NiGe(011) with a NiAl(110) overlayer; ML-r2SCAN+rVV10 (remark: this method failed a lab check); interfacial cleavage energy: 2.36 J m-2
Be₂Si₅N₈ [Pmn2₁, no. 31]; ML-r2SCAN meta-GGA; predicted bandgap energy: 5.07 eV
PbCrF₃ [Cmcm, no. 63]; ML-r2SCAN+rVV10; formation energy: -2.33 eV/atom
LaYO3/SrSnO3 on KTaO3(001); an ML model of a dielectric-dependent hybrid+SOC (remark: this method failed a lab check); band offset VBM(LaYO₃) − VBM(SrSnO₃): 0.74 eV
junction between In₀.₂₅Al₀.₅₆₂₅Ga₀.₁₈₇₅As and Ga₀.₈₇₅In₀.₁₂₅As (substrate: In₀.₅Al₀.₅P(001)); ML-HSE06+SOC (remark: this method failed a lab check); band offset VBM(In₀.₂₅Al₀.₅₆₂₅Ga₀.₁₈₇₅As) − VBM(In₀.₁₂₅Ga₀.₈₇₅As): -0.27 eV
a-Fe₈₀B₁₆Nb₄; ML-r2SCAN meta-GGA (remark: a learned potential made the glass; the modulus is about 15% above a fully relaxed glass's); modulus of elasticity: 164 GPa
non-crystalline 61.7TiO₂-31.9SiO₂-6.4Nb₂O₅ (mol%); ML-r2SCAN+rVV10 (remark: a learned potential made the glass); energy of formation: -3.11 eV/atom
non-crystalline Ti₄₉Te₃₀S₂₁; ML-r2SCAN meta-GGA (remark: a learned potential made the glass); low-frequency dielectric constant: 20.2
ScVO3 [P-1]; ML-r2SCAN+U and PBEsol+U; optical permittivity ε_opt: 5.96
non-crystalline Ga₂₆Mg₅Se₅₄S₁₅; ML-r2SCAN meta-GGA (remark: a learned potential made the glass); low-frequency dielectric constant: 10.8
Hf₄BCl₃ [R-3m, no. 166]; ML-r2SCAN+rVV10; formation energy: -1.23 eV/atom
Mg2SeS [I-42d]; ML-r2SCAN meta-GGA; predicted bandgap energy: 3.64 eV
ordered GaAs₀.₈₇₅P₀.₁₂₅ [F-43m, no. 216], O substitutional on P; ML-DD-RSH-CAM (remark: further charges may be stable); (0/+1) CTL above the VBM: 0.88 eV
Sc2S3 [P-3m1]; ML-r2SCAN+rVV10 (remark: without LO-TO splitting); highest Γ-point phonon frequency: 355 cm^-1
orthorhombic KO(010) covered by rhombohedral CuRhO₂(10-14); ML-r2SCAN+rVV10 with HSE06 band edges; band offset VBM(CuRhO₂) − VBM(KO): 0.16 eV
IrTe2 on GaN(10-10); ML-r2SCAN meta-GGA; specific interface energy γi: 1.64 J m-2
non-crystalline 82.9SiO₂-10.5Y₂O₃-6.6TiO₂ (mol%); ML-r2SCAN meta-GGA (remark: a learned potential made the glass); ΔEf: -3.09 eV/atom
Sm₂MoO₁₀Se₂ [P-1, no. 2]; ML-r2SCAN meta-GGA; electron effective mass: 8.2 m₀
Mo₂S₇ [P3m1, no. 156], (0001) face; ML-r2SCAN+D4; E_vac − E_VBM: 5.41 eV
Mn₅SiO₁₀B₂ [Pmc2₁, no. 26]; ML-r2SCAN+U; electron effective mass: 0.51 m₀
junction between In₀.₇₅Al₀.₀₆₂₅Ga₀.₁₈₇₅As and GaSb₀.₃₇₅P₀.₆₂₅ (substrate: InP(001)); ML-HSE06+SOC (remark: this method failed a lab check); band offset VBM(In₀.₇₅Al₀.₀₆₂₅Ga₀.₁₈₇₅As) − VBM(GaP₀.₆₂₅Sb₀.₃₇₅): -0.26 eV
Zn₂GeN₂ [P2₁, no. 4], (100) face; ML-r2SCAN meta-GGA; electron work function: 4.47 eV
InPtLi₂ [F-43m, no. 216]; ML-PBEsol+SOC; ρ(300 K): 9.4 μΩ cm
Hf3C [R-3m]; ML-r2SCAN meta-GGA; formation energy: -0.50 eV/atom